Machine-learning estimates, not calculations

Li (110) grown on ZrSi (111)
functional: surrogate r²SCAN+rVV10
work of separation: 1.58 J/m²

HfN (100) grown on AgInS2 (110)
functional: surrogate r²SCAN+rVV10
remark: this method failed a lab check: work of separation
work of separation: 1.58 J/m²

Ir3Si (110) grown on Ir (111)
functional: surrogate r²SCAN+rVV10
work of separation: 5.15 J/m²

NbGe2 (10-10) grown on LiZnP (110)
functional: surrogate r²SCAN+rVV10
remark: this method failed a lab check: work of separation
work of separation: 1.48 J/m²

Cu3Al (100) grown on TbHg (111)
functional: surrogate r²SCAN+rVV10
work of separation: 2.35 J/m²

Pm-3m BaNbO3(100) on Pa-3 PtAs2(100)
functional: surrogate r²SCAN+rVV10
remark: this method failed a lab check: work of separation
work of separation: 1.83 J/m²

Li (110) grown on LiPd (0001)
functional: surrogate r²SCAN+rVV10
work of separation: 2.54 J/m²

Fd-3m PrPt2(111) on P63mc BeO(0001)A
functional: surrogate r²SCAN+rVV10
remark: this method failed a lab check: work of separation
work of separation: 2.44 J/m²

Ba3SiO5 (001) grown on Lu2Ti2O7 (100)
functional: surrogate r²SCAN+rVV10
work of separation: 1.39 J/m²

Mo2C (101) grown on BaAg2 (011)
functional: surrogate r²SCAN+rVV10
work of separation: 2 J/m²

PrB6 (111) grown on ThP (100)
functional: surrogate r²SCAN+rVV10
work of separation: 1.4 J/m²

P4/nmm LaCuOSe(102) on Fm-3m RbF(100)
functional: surrogate r²SCAN+rVV10
work of separation: 0.55 J/m²